Rough figures, taken from calculations and perturbed at random.

Question: For a complex of a Cd-on-Ga substitution and a Sc-on-Ga substitution in wurtzite gallium mononitride, what is the E_bind for neutral defects (> 0 is attractive) in approximate HSE06 hybrid DFT? Answer: about -0.5 eV.
Density functional theory with approximate HSE06 hybrid DFT puts the E_bind for neutral defects (> 0 is attractive) for Be on Ga's site next to S on N's site in wurtzite GaN (P63mc) at 4.1 eV.
Going by approximate HSE06 hybrid DFT, the E_bind for neutral defects (> 0 is attractive) for a complex of a S-on-O substitution and a native O interstitial in monoclinic hafnium dioxide (remark: S_O–O_i(0) has rearranged away from the named sites) should be 2.64 eV.
Based on approximate HSE06 hybrid DFT, the E_bind for neutral defects (> 0 is attractive) for a complex of a F-on-O substitution and an Y vacancy defect in cubic yttrium(III) oxide is estimated at about 4.6 eV.
The value we adopt for the approximate HSE06 hybrid DFT E_bind for neutral defects (> 0 is attractive) of a complex of a N-on-O substitution and a Sn-on-Si substitution in alpha-quartz silicon(IV) oxide is 0.38 eV.
With the approximate HSE06 hybrid DFT functional, the E_bind for neutral defects (> 0 is attractive) for a complex of a F-on-O substitution and a Zr vacancy defect in monoclinic zirconium oxide (P21/c) (remark: the host may rearrange around F_O–v_Zr(0); F_O–v_Zr can rearrange into a lower defect; the host may rearrange around v_Zr(0); v_Zr can rearrange into a lower defect) works out to 4.5 eV.
Based on approximate HSE06 hybrid DFT, the E_bind for neutral defects (> 0 is attractive) for a complex of an Al-on-Zn substitution and an In vacancy defect in monoclinic indium gallium zinc oxide (P2/m, modeled as an ordered alloy) (remark: Al_Zn–v_In(0) can rearrange into a lower defect; Al_Zn–v_In can rearrange into a lower defect; the host may rearrange around v_In(0)) is estimated at 2.10 eV.
Note that the approximate HSE06 hybrid DFT E_bind for neutral defects (> 0 is attractive) for Al on Si's site next to Si on N's site in beta-Si3N4 (P63/m) is about 3.21 eV.
In approximate HSE06 hybrid DFT, the E_bind for neutral defects (> 0 is attractive) associated with a complex of a Ca-on-Al substitution and an Y-on-Al substitution in 2H-aluminium nitride is about 0.0 eV.
Here the E_bind for neutral defects (> 0 is attractive) for As on Si's site next to P on Si's site in diamond cubic Si (Fd-3m) is given by approximate HSE06 hybrid DFT as about 0.42 eV.
